Calculated results with some random noise added

4H-SiC, nearest-neighbor pair of a carbon atom at an interstitial site and gallium substituting for silicon
functional: approximate HSE06
association energy for Ga_Si(-1) + C_i(+1) → Ga_Si–C_i(0): 0.9 eV

Hf0.5Zr0.5O2 in hafnia's polar orthorhombic form, with Hf and Zr in alternate (001) planes, substitutional Y on the Zr site and N substituting for O on neighbouring sites
functional: approximate HSE06
complex binding energy, N_O(+1) + Y_Zr(-1) → N_O–Y_Zr(0): 0.19 eV